These calculated values have been blurred a little, so none is exact.

Going by approximate r²SCAN, the lowest energy found relative to the nearest pair (charge +2, 4.7 Å apart) for a Si-on-Ga substitution paired with a Se-on-As substitution (Si(Ga)–Se(As)) in gallium(III) arsenide should be -0.25 eV.
We consider the Se-doped a-Ni0.50Ge0.50/Ge contact (sample 3, dopant on Ge site 2 in the film, coordination 2 Ni + 3 Ge), for which the approximate r2SCAN (Ansatz, on VASP's structure, cutoff ev: 520) segregation energy from the bulk is -1.59 eV.
For reference, the approximate r²SCAN energy relative to the main interface site (in place of Al, in the first atomic layer of AlAs) for In replacing Al or Ga at the interface of AlAs grown on GaAs(001) (areal density 1.56 × 10¹⁴ cm⁻²) is -0.1 eV.
As for Sb_Si at the a-Ti0.50(Si,Ge)0.50/Si0.5Ge0.5 interface (layer 1, site 5, neighbors: 4 Ti + 2 Si, wide sample 4), the segregation energy from the bulk with approximate HSE06 + SOC (Ansatz) comes out at about -0.8 eV.
Estimated segregation energy (from the interior of GaP) for F as an interstitial at the interface of GaP on Si(001) (1.69×10¹⁴ per cm²) (approximate r²SCAN): -0.6 eV.
According to approximate r2SCAN+rVV10 with HSE06 band edges, the hole barrier from the lower sheet into the upper for a WSe2/SbI3 van der Waals heterostructure (remark: this method failed a lab check: barrier for holes) equals -1.13 eV.
Approximate r²SCAN | Sn diffusing interstitially in monoclinic hafnia (net charge +4) | migration barrier (within the (-1 0 2) plane) | about 2.27 eV
The value we adopt for the approximate HSE06 binding energy (positive if they attract) (F_O(+1) + Zr_Hf(0) → F_O–Zr_Hf(+1)) of a Zr-on-Hf substitution paired with a F-on-O substitution (Zr(Hf)–F(O)) in hafnia (Pca2_1, No. 29) is about -0.18 eV.
The binding energy (positive if they attract) (Fermi level at the valence band's top) obtained with approximate HSE06 for a N monovacancy paired with an Al-on-Si substitution (V(N)–Al(Si)) in β-silicon nitride is about 2.0 eV.
Next is He migration by the interstitial mechanism in HfO2 (Pca21, polar orthorhombic, charge 0), where approximate r²SCAN puts the migration barrier (along [0 0 1]) at about 1.7 eV.
